Machine-learning estimates, not calculations

{"compound": "N-terminated tungsten carbide-type TaN(101̄2) with a Ni(111) overlayer", "method": "surrogate r2SCAN+rVV10", "remark": "this method has passed no lab check, and failed one on pairs that react", "W_sep [J m-2]": 2.88}
{"compound": "LuNbO₄(010) (C2/c)/Sb₂TeSe₂(0001) (R3m) stack", "method": "surrogate r2SCAN+rVV10", "W_sep [J m-2]": 0.28}
{"compound": "ZrRh₃(111) (Pm3̄m)/SrZnO₂(001) (Pnma) stack", "method": "surrogate r2SCAN+rVV10", "remark": "this method failed a lab check: work of separation", "W_sep [J m-2]": 2.14}
{"compound": "Ag₂O(100) (Pn3̄m)/SrY₂O₄(001) (Pnma) stack", "method": "surrogate r2SCAN+rVV10", "W_sep [J m-2]": 1.42}
{"compound": "P63/mcm Ta5N6(10-10) on Fm-3m SrO(100)", "method": "surrogate r2SCAN+rVV10", "remark": "this method failed a lab check: work of separation", "W_sep [J m-2]": 2.91}
{"compound": "Bi(011̄2) (R3̄m)/Ir₃Ge₇(110) (Im3̄m) stack", "method": "surrogate r2SCAN+rVV10", "W_sep [J m-2]": 1.25}
{"compound": "Fe₃C(110) (Pnma)/Ac(111) (Fm3̄m) stack", "method": "surrogate r2SCAN+rVV10", "W_sep [J m-2]": 2.54}
{"compound": "TmNiSb(110) (F4̄3m)/As₂Se₃(010) (P2₁/c) stack", "method": "surrogate r2SCAN+rVV10", "W_sep [J m-2]": 1.29}
{"compound": "I4/mmm TiAl3(001) on R-3m Bi(0001)", "method": "surrogate r2SCAN+rVV10", "W_sep [J m-2]": 1.32}
{"compound": "CaTi₂O₄(001) (Cmcm)/BaZrO₃(110) (Pm3̄m) stack", "method": "surrogate r2SCAN+rVV10", "remark": "this method failed a lab check: work of separation", "W_sep [J m-2]": 1.24}
{"compound": "Mo(110) on LiCl(110) (rock salt structure)", "method": "surrogate r2SCAN+rVV10", "remark": "this method failed a lab check: a work of adhesion's change between two substrates", "W_sep [J m-2]": 0.78}
{"compound": "P6/mmm YbSi2(11-21) on P42/nmc HfO2(001)", "method": "surrogate r2SCAN+rVV10", "remark": "this method failed a lab check: work of separation", "W_sep [J m-2]": 1.13}
{"compound": "P21212 Pd7Se4(010) on P6/mmm LaZn5(10-10)", "method": "surrogate r2SCAN+rVV10", "W_sep [J m-2]": 3.02}
{"compound": "I4/mmm MoSi2(110) on I4/mmm WSi2(001)", "method": "surrogate r2SCAN+rVV10", "W_sep [J m-2]": 3.19}
{"compound": "Fm-3m Ir2P(100) on Fd-3m C(100)", "method": "surrogate r2SCAN+rVV10", "remark": "this method failed a lab check: work of separation", "W_sep [J m-2]": 6.55}
{"compound": "Fm-3m Ag(110) on Pm-3m MgAg(100)", "method": "surrogate r2SCAN+rVV10", "W_sep [J m-2]": 2.09}
{"compound": "TiSi₂(001) (Cmcm)/Mo₂B(101) (I4/mcm) stack", "method": "surrogate r2SCAN+rVV10", "W_sep [J m-2]": 3.95}
{"compound": "LaScO₃(100) with an Ir(111) overlayer", "method": "surrogate r2SCAN+rVV10", "remark": "this method failed a lab check: a work of adhesion's change between two substrates", "W_sep [J m-2]": 1.62}
{"compound": "Fm-3m ThN(111) on Fm-3m LaH2(111)", "method": "surrogate r2SCAN+rVV10", "W_sep [J m-2]": 2.12}
{"compound": "CaF₂(111) (Fm3̄m)/CaHI(001) (P4/nmm) stack", "method": "surrogate r2SCAN+rVV10", "W_sep [J m-2]": 0.17}
{"compound": "HfSiO₄(100) with a CuZn(110) overlayer", "method": "surrogate r2SCAN+rVV10", "remark": "this method failed a lab check: a work of adhesion's change between two substrates", "W_sep [J m-2]": 0.82}
{"compound": "Ti₂InN(101̄0) (P6₃/mmc)/SnO₂(100) (P4₂/mnm) stack", "method": "surrogate r2SCAN+rVV10", "remark": "this method failed a lab check: work of separation", "W_sep [J m-2]": 2.42}
{"compound": "FePt(001) (P4/mmm)/Pd₂₀Te₇(112̄0) (R3̄) stack", "method": "surrogate r2SCAN+rVV10", "W_sep [J m-2]": 3.42}
{"compound": "Pmmn RuB2(001) on Fm-3m Co(111)", "method": "surrogate r2SCAN+rVV10", "W_sep [J m-2]": 3.01}
{"compound": "ScCl₃(0001) (R3̄)/RbCaF₃(100) (Pm3̄m) stack", "method": "surrogate r2SCAN+rVV10", "W_sep [J m-2]": 0.2}
{"compound": "TiSi(110) with a Mo(110) overlayer", "method": "surrogate r2SCAN+rVV10", "remark": "this method has passed no lab check, and failed one on pairs that react", "W_sep [J m-2]": 3.87}
{"compound": "YB₂(101̄1) (P6/mmm)/Nb₂GaC(0001) (P6₃/mmc) stack", "method": "surrogate r2SCAN+rVV10", "W_sep [J m-2]": 3.74}
{"compound": "LuIr₂(100) (Fd3̄m)/Ti₆Ge₅(010) (Ibam) stack", "method": "surrogate r2SCAN+rVV10", "W_sep [J m-2]": 3.88}
{"compound": "CdTe(100) (F4̄3m)/KHgF₃(100) (Pm3̄m) stack", "method": "surrogate r2SCAN+rVV10", "W_sep [J m-2]": 1.17}
{"compound": "MnPt(110) (P4/mmm)/SrPd₅(0001) (P6/mmm) stack", "method": "surrogate r2SCAN+rVV10", "W_sep [J m-2]": 3.75}
{"compound": "Nb₃B₄(001) (Immm)/Si₂N₂O(110) (Cmc2₁) stack", "method": "surrogate r2SCAN+rVV10", "remark": "this method failed a lab check: work of separation", "W_sep [J m-2]": 2.7}
{"compound": "Fd-3m LaRh2(110) on Fm-3m Pt(110)", "method": "surrogate r2SCAN+rVV10", "W_sep [J m-2]": 4.87}